compound, method, remark, work of separation [J/m²]
bilayer Nb2PdS6, ML-r2SCAN+rVV10, this method failed a lab check, 0.350
bilayer Ta2PdTe6, ML-r2SCAN+rVV10, this method failed a lab check, 0.352
bilayer Zr3As2, ML-r2SCAN+rVV10, this method failed a lab check, 0.416
bilayer VTe3, ML-r2SCAN+rVV10, this method failed a lab check, 0.378
bilayer Cu2WS4, ML-r2SCAN+rVV10, this method failed a lab check, 0.274
bilayer LuNbS4, ML-r2SCAN+rVV10, this method failed a lab check, 0.282
bilayer GaO(OH), ML-r2SCAN+rVV10, this method failed a lab check, 0.821
bilayer TaFe2Te2, ML-r2SCAN+rVV10, this method failed a lab check, 0.370
bilayer VSeS, ML-r2SCAN+rVV10, this method failed a lab check, 0.350
bilayer Mg(OH)2, ML-r2SCAN+rVV10, this method failed a lab check, 0.553
bilayer RbCSeO3F3, ML-r2SCAN+rVV10, this method failed a lab check, 0.165
bilayer TaAgP2Se6, ML-r2SCAN+rVV10, this method failed a lab check, 0.274